- Y$_{2}$W$_{2}$O$_{9}$ [#60]: ML-HSE06 hybrid DFT high-frequency dielectric constant 4.14
- FePt$_{2}$Zn [#139]: ML-r2SCAN meta-GGA Drude plasma energy ħΩ_p 6.01 eV